Output of a DFT surrogate for real and hypothetical materials (not calculations)

With ML-HSE06, we obtain for a (10-1)-oriented surface of triclinic NaAsTeO5 [P-1] (from the bulk band edges) a VBM depth below vacuum of 7.02 eV.
With ML-r2SCAN, we obtain for a dilute Sn solute in bcc elemental chromium an impurity solution energy relative to its pure element of 1.06 eV.
Calculations on a dilute In solute in cubic tellurium [Fm-3m] with ML-r2SCAN yield an impurity solution energy relative to its pure element of -0.67 eV.
With ML-r2SCAN, we obtain for monoclinic Ca2CuTe3 [Cm] an unscreened plasma frequency of 2.24 eV.
Calculations on amorphous 64.9HfO2–25.7Nb2O5–9.5Y2O3 (mol%) with ML-r2SCAN with HSE06's shift (remark: a learned potential made the glass; this method failed a lab check) yield an estimated optical band gap (Tauc) of 4.39 eV.
With ML-r2SCAN+rVV10 with HSE06 band edges, we obtain for F-43m ZnTe(100) on R-3c Cr2O3(0001) a VBO (ZnTe − Cr2O3) of 1.82 eV.
With ML-r2SCAN, we obtain for orthorhombic ZnBeSi2O6 [Ibam] an electron band mass of 0.51 mₑ.
With ML-r2SCAN, we obtain for Co44Ti29Y18Si9 metallic glass (remark: a learned potential made the glass) a formation energy E_f of -0.18 eV per atom.